compound; symmetry; theory; mean phonon frequency [cm-1]
ErCd₃; Pm-3m, no. 221; ML-r2SCAN; 89
Tl₂PtH₄; I4/mmm, no. 139; ML-r2SCAN; 614
SmAu₃Al₇; R-3c, no. 167; ML-r2SCAN; 200
HfSn2O6; C2/m; ML-r2SCAN+U; 374
GaSiO₃; P1, no. 1; ML-r2SCAN+rVV10; 474
Be2ZnSi6O15; P21; ML-r2SCAN; 557
RbSc₂TaO₆; C2/m, no. 12; ML-r2SCAN; 349
ZrRu₃C; Pm-3m, no. 221; ML-r2SCAN; 258
KAgBeF₄; P2₁/c, no. 14; ML-r2SCAN; 292
LaMgSi2; I-42m; ML-r2SCAN; 208
BaTaAsO₆; P312, no. 149; ML-r2SCAN; 373
1T-cobalt ditelluride; -; ML-r2SCAN+U+rVV10; 142
ZrMnO₄; C2/m, no. 12; ML-r2SCAN+U; 398
MgZnGeS4; R-3m; ML-r2SCAN; 224
Sc2ZrB6; I4mm; ML-r2SCAN; 486
Ba₄Ni₃NbO₁₂; R-3m, no. 166; ML-r2SCAN; 322
CsSe₂; C2/c, no. 15; ML-r2SCAN+rVV10; 96
CuMg₂InS₄; I-42m, no. 121; ML-r2SCAN; 219
Cu₂Rh₃CeSe₈; R-3m, no. 166; ML-r2SCAN; 163
ordered Cs₀.₅KRb₀.₅NaAs; C2/c, no. 15; ML-r2SCAN; 96
CaRhIrO₆; R3, no. 146; ML-r2SCAN; 361
G-phase Ti₆Co₁₆Si₇; -; ML-r2SCAN; 258
Cd₂Ga₃Te₅IrSe₄; I-4, no. 82; ML-r2SCAN+rVV10; 131
CaBiAlB2O7; Cmm2; ML-r2SCAN; 496
NaCd3H5N2O5; P-1; ML-r2SCAN+rVV10; 769
PtAs₂ (platinum diarsenide); Fm-3m, no. 225; ML-r2SCAN; 177
CuF2; C2/m; ML-r2SCAN+rVV10; 268
Mo3B2; P4/mbm; ML-r2SCAN; 333
Li₄Dy₂Mn₂Sn₃S₁₃; F-43m, no. 216; ML-r2SCAN; 215
Sr₃Pd₂O₆; C2/c, no. 15; ML-r2SCAN; 300
BaSr₂Ge₃O₉; P-1, no. 2; ML-r2SCAN; 347
TaGa7; Fm-3m; ML-r2SCAN; 127